Surrogate-model predictions

Formula  Method  Remark  W_sep [J/m2]
I4/mmm In(101) on Pm-3m ThRh3(110)  surrogate r²SCAN+rVV10  -  3.56
TaRu(101)/CaMg2Bi2(10-11) interface  surrogate r²SCAN+rVV10  this method failed a lab check: work of separation  1.69
Ru5Si3(010)/Ag3Sn(100) interface  surrogate r²SCAN+rVV10  -  2.47
V3Si(100)/KF(100) interface  surrogate r²SCAN+rVV10  this method failed a lab check: work of separation  0.57
I4/mcm Ba3TiS5(001) on F-43m CdSe(100)  surrogate r²SCAN+rVV10  -  0.99
P63/mmc Dy(0001) on Cmc21 Mg2PN3(100)  surrogate r²SCAN+rVV10  this method failed a lab check: work of separation  1.78
CoPt(001)/HfC(100) interface  surrogate r²SCAN+rVV10  -  3.22
Zr(0001)/KMgF3(110) (cubic perovskite structure) interface  surrogate r²SCAN+rVV10  this method failed a lab check: a work of adhesion's change between two substrates  0.96
WC(10-11)/NaAlF4(010) interface  surrogate r²SCAN+rVV10  this method failed a lab check: work of separation  0.52
Zr(10-11)/PtSi(011) interface  surrogate r²SCAN+rVV10  -  4.07
V8N(100)/LaZn(110) interface  surrogate r²SCAN+rVV10  -  3.11
Nb2O5(111)/RbTmO2(10-14) interface  surrogate r²SCAN+rVV10  -  1.26
Fe(110)/KLaO2(0001) interface  surrogate r²SCAN+rVV10  this method failed a lab check: work of separation  0.51
P63/mmc Ti3Al(0001) on P-6m2 LiPd(0001)  surrogate r²SCAN+rVV10  -  4.23
P63/mmc BaAgSb(10-10) on P2/c ScNbO4(010)  surrogate r²SCAN+rVV10  -  0.62
Li(110)/ZnGa2O4(001) (spinel structure) interface  surrogate r²SCAN+rVV10  this method failed a lab check: a work of adhesion's change between two substrates  2.09